formula  symmetry  case  theory  remark  result
Sn3As2Te  P-3m1  -  ML-DFT (PBEsol)  -  electron-phonon resistivity at 300 K 14.9 μΩ cm
Hf2MnFe3IrRu  Pmmm  -  ML-r2SCAN meta-GGA  -  plasma energy ħω_p 3.12 eV
TaAg24MoAs7S35  P42  -  ML-r2SCANh  -  E_f -0.21 eV atom⁻¹
non-crystalline Ta0.68Ti0.24Zr0.08  -  -  ML-r2SCAN meta-GGA  a learned potential made the glass; the modulus is about 15% above a fully relaxed glass's  E 110 GPa
Y2AlGa9  P4/mmm  -  ML-r2SCAN meta-GGA  -  plasma energy ħω_p 6.11 eV
ZrCr2/AlGaSb2(001) interface  -  -  ML-r2SCAN meta-GGA  -  specific interfacial energy 0.23 J/m^2
Mn5Si  Amm2  (010) slab  ML-r2SCAN meta-GGA  -  E_vac − E_F 4.25 eV
Be5In4Te4S7  Imm2  neutral vacant S site (Vac_S), sulfur chemical potential at its upper limit  ML-r2SCAN meta-GGA  -  formation enthalpy 2.23 eV
CdAl4P4Se  R3m  -  ML-r2SCAN meta-GGA  -  hole effective mass 0.83 m_e
Ni4TiGeO8  Immm  temp. 300 K  ML-r2SCAN+U  -  lattice thermal conductivity without isotope scattering 19.0 W/m-K
Sr4CaSi3  I4/mcm  -  ML-r2SCAN, from the Fermi surface  -  mean intraband plasma frequency 0.55 eV
Hf3Cu4Al2  P-62m  (11-21) slab  ML-r2SCAN meta-GGA  -  surface energy per unit area 2.03 J/m^2
In0.03Te0.97 glass  -  -  ML-r2SCAN meta-GGA  a learned potential made the glass  low-frequency dielectric constant 39.9
V3Si  Pm-3n  neutral vacant Si site (Va_Si), silicon chemical potential at its upper limit  ML-r2SCAN meta-GGA  -  formation enthalpy 4.63 eV
MnIn2Se2S2  C2  -  ML-r2SCAN+rVV10  -  CBM effective mass 0.256 m_e
Be2Sn2N3P  C2  temp. 300 K  ML-r2SCAN meta-GGA  -  lattice thermal conductivity without isotope scattering 27.8 W/m-K
AlP0.0625As0.9375/Cd0.25Zn0.75Se heterojunction, coherently strained to (001)-oriented ZnSe  -  -  ML-HSE06 + SOC  this method failed a lab check  valence band offset of AlAs0.9375P0.0625 with respect to Zn0.75Cd0.25Se 0.34 eV
aluminum containing dissolved boron at 500 kelvin  -  -  ML-r2SCAN meta-GGA  -  Gibbs energy of GB segregation -0.84 eV
Y2CoGaO6  P-1  -  ML-r2SCAN+U, averaged at 300 K  -  ⟨m_h*⟩ 4.3 m_e
amorphous Nb66Ti16Ge10Al8 oxide  -  -  ML-r2SCAN+rVV10  a learned potential made the glass  E 75 GPa
LiHf6ZrIr3Au4  P63/mcm  (10-11) surface  ML-DFT (PBEsol)  -  E_vac − E_F 3.85 eV
ordered Hf0.25Ti0.75O  Cmmm  -  ML-r2SCAN meta-GGA  without LO-TO splitting  maximum zone-center phonon frequency (no LO-TO splitting) 578 cm^-1
Cu2Sc2VS6  C2/m  -  ML-r2SCAN meta-GGA  -  CBM effective mass 2.31 m_e
MgFePt2  I4/mmm  (102) slab  ML-r2SCAN meta-GGA  -  surface energy per unit area 1.72 J/m^2